Output of a DFT surrogate for materials that may not exist

Calculations on Sr3Y5SiSn12 in No. 8 with ML-r2SCAN yield a states at Fermi level of 0.406 per eV per atom. With ML-r2SCAN, we obtain for Ti10Mo6N15 in No. 123 a states at Fermi level of 0.424 per eV per atom. Calculations on Ce3Pd4H12 in Im-3m with ML-r2SCAN yield a states at Fermi level of 0.286 per eV per atom. With ML-r2SCAN+rVV10, we obtain for Sr4BiAsN in Cmcm a states at Fermi level of 0.504 per eV per atom. With ML-r2SCAN, we obtain for ZrNi3Ge2 in No. 12 a states at Fermi level of 0.553 per eV per atom. With ML-r2SCAN, we obtain for NaTi2Se4 in No. 166 a states at Fermi level of 0.361 per eV per atom. Calculations on Ba8Rh3Au in R-3m with ML-r2SCAN+rVV10 yield a states at Fermi level of 0.586 per eV per atom. With ML-PBEsol, we obtain for La6PoN3 in No. 63 a states at Fermi level of 0.69 per eV per atom.